Estimates for ideal, clean interfaces

[estimated r2SCAN+rVV10] P63/mmc Mg(10-10) on R-3m KPrTe2(10-14) (remark: this method failed a lab check: work of separation): interface separation energy = 0.53 J m⁻²